Rough figures, taken from calculations and perturbed at random.

Modelling F on O's site next to Ga on Zr's site in monoclinic ZrO2 (P21/c) with approximate DFT-HSE06, one finds that the binding energy (neutral defects, positive if bound) is 4.77 eV.
For a defect pair of a N-for-O substitution and a Li-for-Zn substitution (N_O–Li_Zn) in InGaZnO4 (indium gallium zinc oxide) (P2/m, chemically ordered alloy), the binding energy (neutral defects, positive if bound) at the approximate DFT-HSE06 level of theory is 1.02 eV.
Going by approximate DFT-HSE06, the binding energy (neutral defects, positive if bound) for a defect pair of H at an interstitial site and a Si-for-Ga substitution (H_i–Si_Ga) in wurtzite GaN (P6_3mc) should be 1.23 eV.
For In on Cd's site next to Na on Cd's site in zinc-blende CdTe (F-43m), the binding energy (neutral defects, positive if bound) at the approximate DFT-HSE06 level of theory is 1.61 eV.
At the approximate DFT-HSE06 level, the binding energy (neutral defects, positive if bound) for a defect pair of a Ga-for-Si substitution and a F-for-C substitution (Ga_Si–F_C) in 4H-SiC is about 3.6 eV.
Approximate DFT-HSE06 | a defect pair of a vacancy on the N sublattice and an Al-for-B substitution (V_N–Al_B) in h-BN (P6_3/mmc) | binding energy (neutral defects, positive if bound) | 3.27 eV
Estimated binding energy (neutral defects, positive if bound) for a defect pair of a Ti-for-Al substitution and a C-for-N substitution (Ti_Al–C_N) in w-AlN (approximate DFT-HSE06): 2.64 eV.
The entry for a defect pair of a B-for-Si substitution and an Al-for-Si substitution (B_Si–Al_Si) in HfSiO4 (I4_1/amd) (remark: Al_Si–B_Si can rearrange into a lower defect) records the approximate DFT-HSE06 binding energy (neutral defects, positive if bound) as about 0.74 eV.
The short answer is that the approximate DFT-HSE06 binding energy (neutral defects, positive if bound) for a defect pair of a Re-for-W substitution and an O-for-S substitution (Re_W–O_S) in 2H-WS2 (P6_3/mmc) (remark: the donor level of Re_W is probably too deep) is about 0.0 eV.
The entry for P on N's site next to interstitial Be in wurtzite GaN (P63mc) (remark: the host may rearrange around P_N–Be_i(0)) records the approximate DFT-HSE06 binding energy (neutral defects, positive if bound) as about 0.38 eV.
According to approximate DFT-HSE06, the binding energy (neutral defects, positive if bound) for Sn on Ga's site next to a vacancy of Ga in InGaZnO4 (P2/m, an ordered alloy) (remark: the host may rearrange around v_Ga(0); v_Ga can rearrange into a lower defect) equals about 1.79 eV.
Turning to Zr on Y's site next to a vacancy of Y in cubic Y2O3 (Ia-3), the approximate DFT-HSE06 binding energy (neutral defects, positive if bound) amounts to about 3.4 eV.
The approximate DFT-HSE06 binding energy (neutral defects, positive if bound) for a defect pair of a S-for-O substitution and a N-for-O substitution (S_O–N_O) in zincite (ZnO) (remark: N_O–S_O can rearrange into a lower defect) is 0.4 eV.
With exchange and correlation described by approximate DFT-HSE06, the binding energy (neutral defects, positive if bound) for a defect pair of a N-for-C substitution and a B-for-Si substitution (N_C–B_Si) in 4H-SiC is about 3.3 eV.
According to approximate DFT-HSE06, the binding energy (neutral defects, positive if bound) for a defect pair of a P-for-C substitution and a Be-for-Si substitution (P_C–Be_Si) in 4H-SiC equals 4.02 eV.
The binding energy (neutral defects, positive if bound) for a defect pair of a vacancy on the O sublattice and a Na-for-Cu substitution (V_O–Na_Cu) in cuprite (Cu2O), according to approximate DFT-HSE06, is -0.54 eV.
The approximate DFT-HSE06 result for the binding energy (neutral defects, positive if bound) of a defect pair of a vacancy on the O sublattice and a Ta-for-Hf substitution (V_O–Ta_Hf) in HfZrO4 (hafnium zirconium oxide) (Pc, chemically ordered alloy) is about 0.7 eV.
If you need the binding energy (neutral defects, positive if bound) for F on O's site next to a vacancy of Zr in monoclinic ZrO2 (P21/c) (remark: the host may rearrange around F_O–v_Zr(0); F_O–v_Zr can rearrange into a lower defect; the host may rearrange around v_Zr(0); v_Zr can rearrange into a lower defect), approximate DFT-HSE06 gives about 4.08 eV.
